{"formula": "(10-11)-oriented Nb10Ga6N surface", "sg": "P-31m", "xc": "ML-r²SCAN", "surface energy [J/m2]": 2.4}
{"formula": "Ba3La2Sb4", "sg": "P41", "case": "(113) surface", "xc": "ML-r2SCAN+rVV10", "surface energy [J/m2]": 0.8}